Formula	Space group	Method	Result
ZrNbPb	I4/mmm	ML-r2SCAN	plasma frequency ωp 3.58 eV
LiIrAl2	Fm-3m	ML-r2SCAN	plasma frequency ωp 7.35 eV
Ba6PtGa2	P-62m	ML-r2SCAN	plasma frequency ωp 1.68 eV
Hf5Bi3Se	Fm-3m	ML-r2SCAN	plasma frequency ωp 2.76 eV
SrCu4As3	P4/mmm	ML-r2SCAN, from the Fermi surface	average unscreened plasma frequency 4.05 eV
CeAl3	P63/mmc	ML-r2SCAN	plasma frequency ωp 2.62 eV
La2IrMg3Sb4	P-4m2	ML-r2SCAN	plasma frequency ωp 3.69 eV
Ti2Zn2In	Cmmm	ML-r2SCAN	plasma frequency ωp 2.65 eV